# Values estimated by a neural network for materials that may not exist (not calculations)

formula  symmetry  system  method  remark  result
Al2O3-Lu2O3-Y2O3-SiO2 glass (25.5 mol% Lu2O3, 12.3 mol% Y2O3 and 11.3 mol% SiO2, balance Al2O3)  -  -  ML-r2SCAN with HSE06's shift  a learned potential made the glass; this method failed a lab check  predicted Tauc optical gap 5.7 eV
Si0.59Y0.34Al0.07O1.66N0.09 glass  -  -  ML-r2SCAN+rVV10  a learned potential made the glass  density 3.5 g cm⁻³
I4/mcm Ta2Si(112) on Fm-3m Cu(110), fit 2  -  -  ML-r2SCAN+rVV10  this method failed a lab check  work of separation 3.9 J/m²
La4InSn3  P63/mmc  (0001) surface  ML-r2SCAN meta-GGA  -  surface energy γ 0.8 J/m²